Surrogate-model predictions

According to estimated r²SCAN+rVV10, the SrHg(111)/SnO2(101) interface (remark: this method failed a lab check: work of separation) has a work of separation W_sep of 2 J/m².

At the estimated r²SCAN+rVV10 level, the Nb(111)/Zr5Ge3(0001) interface shows a work of separation W_sep of 4.2 J/m².